| crystal | space group | case | functional | remark | result |
|---|---|---|---|---|---|
| triclinic C18H32Cl2Au2O4 | P-1 | - | ML-r2SCAN+rVV10 | - | formation energy -0.24 eV/atom |
| IrSi/6H-SiC (000-1) stack | - | - | ML-r2SCAN with HSE06 band edges | this method failed a lab check | electron barrier 1.35 eV |
| β-Al0.5In0.25Ga1.25O3–β-Al1.25Ga0.75O3 heterointerface, (−201) orientation, at the in-plane lattice constant of β-Al0.75In0.25GaO3 | - | - | an ML model of a dielectric-dependent hybrid+SOC | this method failed a lab check | electron barrier from the first layer into the second 0.72 eV |
| cubic magnesium indium oxide (Mg3InO) | Pm-3m | (1 1 0) facet | ML-r²SCAN | - | surface energy 0.81 J/m2 |
| a-Al0.9Ta0.1O1.6/Si stack | - | - | ML-r2SCAN with hybrid band edges | a learned potential made the glass; this method failed a lab check | electron barrier 1.55 eV |
| trigonal sodium titanium selenide (NaTi2Se4) | P-3m1 | - | ML-r2SCAN+rVV10 | - | formation energy -1.34 eV/atom |
| crystalline CdRu/a-Al2O3 interface | - | - | ML-r²SCAN | a learned potential made the glass; this method failed a lab check | effective work function 4.38 eV |
| orthorhombic Ag2Mg4ScAlS8 | Cmmm | - | ML-r2SCAN+rVV10 | - | estimated band gap 1.53 eV |
| rhombohedral B8Mo7Rh9(11-20) surface | R-3 | - | ML-r²SCAN | - | work function 4.54 eV |
| single-layer MoSi2N4 on a NbC (100) electrode | - | - | ML-r2SCAN+rVV10 with HSE06 band edges | this method failed a lab check | electron barrier 0.05 eV |
| NiS (02-21) (R3m) contact on GaSe (0001) (P-6m2) | - | - | ML-r2SCAN+rVV10 with HSE06 band edges | this method failed a lab check | electron barrier 1.26 eV |
| tetragonal yttrium aluminum germanide (Y2Al3Ge2) | I4/mmm | - | ML-r²SCAN | - | shear modulus 57 GPa |
| LiZn2MgSe4 | I-4 | - | ML-r²SCAN | - | shear modulus 12.8 GPa |
| NaSbO3–LaAl0.5Sc0.5O3 heterointerface, (001) orientation, at the in-plane lattice constant of SrHfO3 | - | - | an ML model of a dielectric-dependent hybrid+SOC | this method failed a lab check | electron barrier from the first layer into the second 3.88 eV |
| rhombohedral Cs2Ge2H7 | R3 | - | ML-r²SCAN | - | electronic permittivity by r2SCAN 2.97 |
| TaCaCu | Cmcm | - | ML-r²SCAN | - | shear modulus 27.5 GPa |
| amorphous 71.8SiO2·16.7Ta2O5·11.5K2O | - | - | ML-r2SCAN+rVV10 | a learned potential made the glass | Young's modulus 53 GPa |
| tetragonal ordered MgS0.5Se0.5 | I-42d | interstitial Mg (Mg(i)), at the allowed chemical potentials that minimize its formation energy | ML-r2SCAN+rVV10 with HSE06 band edges | further charges may be stable | formation energy with Fermi level in mid gap 0.30 eV |
| Mg0.1875Zn0.8125O/Al0.1875Ga0.8125N on Al0.375Ga0.625N(10−10) | - | - | ML-HSE06+SOC | this method failed a lab check | hole barrier from the first layer into the second 0.07 eV |
| CuBSe2 (110) (I-42d) covered by SrO (100) (Fm-3m) | - | - | ML-r2SCAN+rVV10 with HSE06 band edges | - | valence offset (film less substrate) 0.23 eV |
| hexagonal NaNd3GeS7 | P63 | Nd and Na on each other's sites, charge: 0 | ML-r²SCAN | - | energy to exchange two nearby atoms 1.97 eV |
| bcc Pd | - | dilute Mo solute | ML-r²SCAN | - | heat of solution from its element -0.55 eV |
| Al0.0625Ga0.9375As0.0625Sb0.9375–Al0.5Ga0.5As0.4375Sb0.5625 heterointerface, (001) orientation, at the in-plane lattice constant of InAs0.8125Sb0.1875 | - | - | ML-HSE06+SOC | this method failed a lab check | hole barrier from the first layer into the second 0.26 eV |
| a-Sc0.73Al0.27O1.225N0.183 | - | - | ML-r2SCAN+rVV10 | a learned potential made the glass | density 3.66 g/cm³ |
| monoclinic Sc11In4Ga12Ni3Ag3Ru | C2/m | - | ML-r²SCAN | - | shear modulus 56 GPa |
| trigonal Cs3Sr(BO3)2 | P-3m1 | - | ML-r²SCAN | - | bulk modulus 42.0 GPa |
| SiSn6Ge4SeS11 | Cm | (101) surface | ML-r2SCAN+rVV10 | - | surface energy 0.32 J/m2 |
| tetragonal yttrium zirconium titanium oxide (YZr2Ti2O6) | P4/nmm | - | ML-r2SCAN, quasi-harmonic to first order | - | mean linear thermal expansion at 300 K by r2SCAN 7.8 10⁻⁶/K |
| MoO2 (101) (P42/mnm)/Sr3SiO5 (100) (P4/ncc) junction | - | - | ML-r2SCAN+rVV10 | this method failed a lab check | work of separation 1.29 J/m² |
| monoclinic bismuth silver titanium oxide (BiAgTi2O6) | P21/c | - | ML-r²SCAN | - | electronic permittivity by r2SCAN 6.26 |
| hexagonal Sc-Zr-Pd compound ScZrPd6 | P63/mmc | - | ML-PBEsol | - | phonon-limited resistivity at 300 K 11.4 μΩ cm |
| AgCd2AlSe4 | Pmn21 | (110) surface, from the bulk band edges | ML-HSE06 | - | ionization energy 6.25 eV |